Estimates, from a fitted model

props['KIr2O6']['ML-estimated electrical resistivity'] = '120 μΩ-cm'